MoO2(−101) (tugarinovite structure)/AgMg(110) interface
functional: ML-r2SCAN+rVV10
remark: this method failed a lab check
work of separation: 1.49 J/m2

AuCrGeSe3 (Cmcm), vacancy on the chromium sublattice (VCr)
functional: ML-DD-RSH-CAM
remark: further charges may be stable
acceptor ionization energy (0/−): 0.10 eV

Ba5Ce2ZrPtO13 (I-42d), platinum on the barium site (PtBa)
functional: ML-HSE
remark: further charges may be stable
ε(+/0) − E_v: 0.99 eV

SrLa2Mg (P4mm), paired Mg-on-Sr and Sr-on-Mg antisites, charge: 0
functional: ML-r²SCAN
antisite pair formation energy (nearby sites): 0.57 eV

Cr2Fe4Re9O3 (Pmm2)
functional: ML-r²SCAN
plasma frequency ω_p: 2.37 eV

BaWO4(101) (scheelite structure)/Cr(110) interface
functional: ML-r2SCAN+rVV10 with HSE06 band edges
φ_Bn: 1.42 eV

non-crystalline Ba–Te–S (19 at.% Ba, 49 at.% Te and 32 at.% S)
functional: ML-r2SCAN+rVV10
remark: a learned potential made the glass
Young's modulus: 21.9 GPa

(122) HfZrSi4 surface (Amm2)
functional: ML-r²SCAN
E_surf: 1.63 J/m2

β-Al0.75In0.25GaO3/β-AlGaO3 on β-Al0.5Ga1.5O3(010)
functional: an ML model of a dielectric-dependent hybrid+SOC
remark: this method failed a lab check
barrier height for holes going from β-Al0.75In0.25GaO3 to β-AlGaO3: 0.04 eV

a-SiO2/a-HfO2 interface with Ca–Ce oxide interlayer (cation ratio 50:50, total cation dose 10.9×10¹⁴ cm⁻²)
functional: ML-r²SCAN
remark: a learned potential made the glass; this method failed a lab check; the HfO2 is largely crystalline
change in threshold voltage: -0.632 V

amorphous Si95Ti5 oxynitride with 25% N
functional: ML-r²SCAN
remark: a learned potential made the glass
predicted gap with tail states: 2.35 eV

amorphous Ti36Si23Bi22Zr19 oxide
functional: ML-r2SCAN+rVV10
remark: a learned potential made the glass
ρ: 5.05 g/cm³